Estimated by a model fitted to DFT

We ran ML-HSE06 on a vacancy of O next to interstitial Be in Hf0.5Zr0.5O2 in hafnia's polar orthorhombic form, with Hf and Zr in alternate (001) planes and found that its binding energy of the complex formed via v_O(-2) + Be_i(0) → v_O–Be_i(-2) is 1.44 eV. When the C_Zr-Na_i complex in monoclinic ZrO2 is calculated with ML-HSE06, the binding energy of the pair in charge state +4 is 0.51 eV. When a W_Ga substitution paired with an extra, interstitial phosphorus atom in zinc-blende GaP is calculated with estimated HSE06, the binding energy (positive if they attract) (Fermi level at the valence band's top) is -0.14 eV. When one Mn atom in an interstitial position next to the Sb_Si substitutional defect in diamond cubic Si in Fd-3m is calculated with ML-HSE06 (remark: shallow levels aren't counted), the +2/+1 ionization level above the VBM is 0.66 eV. We ran ML-r2SCAN on the interstitial Be atom carrying total charge +2 in cubic BN and found that its migration barrier is 1.54 eV. When Cu on Hf's site next to interstitial O in ferroelectric orthorhombic HfO2 is calculated with ML-HSE06, the charge-conserving binding energy for Cu_Hf(-1) + O_i(0) → Cu_Hf–O_i(-1) is 1.21 eV. When diffusing As interstitials in the -1 charge state in ZnSe (zinc-blende) is calculated with estimated r2SCAN, the hopping barrier for long-range diffusion is 0.79 eV. When a Fe interstitial beside Sn in place of one Al atom in wurtzite AlN is calculated with estimated HSE06 (remark: shallow levels aren't counted), the transition level above valence band (+1/0) is 4.26 eV. We ran surrogate HSE06 on the first-neighbour pair formed by substitutional W on the Ga site and the Ga vacancy in wurtzite GaN in P63mc and found that its binding energy at E_F = the valence band's top is 0.07 eV. When a complex of sulfur at an oxygen site and the oxygen vacancy in alpha-quartz GeO2 in P3121 is calculated with ML-estimated HSE06, the binding energy (positive if they attract) (S_O(+1) + v_O(+2) → S_O–v_O(+3)) is -0.55 eV. We ran ML-HSE06 on P on C's site next to Sn on C's site in 4H-SiC (remark: shallow levels aren't counted) and found that its transition level above valence band (+2/+1) is 0.45 eV. When Ga substituting for W adjacent to substitutional Mo on the W site in bulk 2H-WSe2 is calculated with ML-HSE06, the binding energy of the pair in charge state -1 is -0.11 eV.